{"formula": "Ca₂TiIr₄Ge₃", "sg": "P-4m2", "xc": "ML-r²SCAN", "ρ × λ (worst axis) [×10⁻¹⁶ Ω m²]": 43.2}
{"formula": "Si₂S₃", "sg": "P-31m", "xc": "ML-r2SCAN+rVV10", "vibrational free energy at 298 K [meV atom⁻¹]": 21}
{"formula": "K₃Mg₂F₇", "sg": "I4/mmm", "xc": "ML-HSE", "n": 1.388}
{"formula": "MgZn₄Te₄S", "sg": "Imm2", "xc": "ML-r2SCAN+rVV10", "hole DOS effective mass [m₀]": 1.10}
{"formula": "Ca₉Hf₅VSb₅", "sg": "P2/m", "xc": "ML-r²SCAN", "product of resistivity and mean free path [×10⁻¹⁶ Ω m²]": 59.5}
{"formula": "TiTh2O6", "sg": "Pnnm", "case": "neutral O vacancy", "xc": "ML-r²SCAN", "change in net magnetic moment per vacancy [μ_B]": 0.008}
{"formula": "Cr₂In₂As₂WO₁₅", "sg": "I4₁22", "xc": "ML-r2SCAN+U", "d ln M/d ln V": 0.23}
{"formula": "Ag₂TiS₃", "sg": "Cmc2₁", "xc": "ML-r²SCAN", "ionic contribution to the dielectric constant": 5.2}
{"formula": "Fr₂CsScF₆", "sg": "Fm-3m", "xc": "ML-r²SCAN", "VB1–VB2 splitting [eV]": 0.000}
{"formula": "Hf₆AuAl", "sg": "I4/mmm", "xc": "ML-r²SCAN", "percentage of solar radiation absorbed by an opaque slab [%]": 39.5}
{"formula": "Ni₂CdTe₃", "sg": "P31m", "xc": "ML-r²SCAN", "lowest-energy plasmon [eV]": 15.9}
{"formula": "Mg₃Be₄Te₇", "sg": "P2₁", "xc": "ML-HSE", "sub-gap reflectivity R": 0.175}